Learned estimates of DFT results for possibly hypothetical materials (not first-principles results).

ML-r²SCAN+rVV10 run on SiSb2Te4 (R-3m), Si and Sb on each other's sites, charge: 0 finished: energy to exchange two nearby atoms = 0.15 eV
ML-r²SCAN, quasi-harmonic to first order run on Sm2NiMnO6 (P21/c) finished: mean linear thermal expansion at 300 K by r2SCAN = 8.1 10⁻⁶/K
ML-r²SCAN run on a-SiO2/a-HfO2 (oxide layer: 75% Ti + 25% Sn) (remark: a learned potential made the glass; this method failed a lab check; the HfO2 is largely crystalline) finished: threshold shift = -0.130 V
ML-HSE06 with spin–orbit coupling run on In0.125Al0.875As0.9375P0.0625/InP, (001) orientation, at the in-plane lattice constant of InP (remark: this method failed a lab check) finished: electron barrier from the first layer into the second = -0.40 eV